OSrTe₂Zr₂ (P4, tetragonal) by ML-DFT-r2SCAN → estimated energy gap 0.00 eV